# A fitted model's guesses

Cu(100) contact to ML GeSe | ML-r2SCAN+rVV10 | energy per unit area to separate the interface into unrelaxed slabs: 1.34 J/m²
non-crystalline Se-Te-Sb (18 at.% Te and 5 at.% Sb, balance Se) | ML-r2SCAN+rVV10 (remark: a learned potential made the glass) | mass density ρm: 4.70 g/cm^3
Sb(0001)/scheelite-structured BaWO₄(001) interface | ML-r2SCAN+rVV10 with HSE06 band edges | electron injection barrier: 2.57 eV
monoclinic Ba₂MgUO₆ (P2₁/c) | ML-r2SCAN (remark: without LO-TO splitting) | top zone-centre optical mode: 750 cm⁻¹
diamond(110) covered by Y | ML-r2SCAN | interfacial energy: 2.62 J/m²
monoclinic Sr₂Ti(OH)₈ (P2₁/c) | ML-r2SCAN+rVV10 | hole effective mass mp*: 12.6 mₑ
cubic Cs₉La₄Mn₂RhO₂ (P2₁3) | ML-HSE06 | predicted VBM–CBM gap: 0.23 eV
Cu2ZnGeTe2S2 (C2), neutral S vacancy, S-rich | ML-r2SCAN+rVV10 | ΔEf: 2.30 eV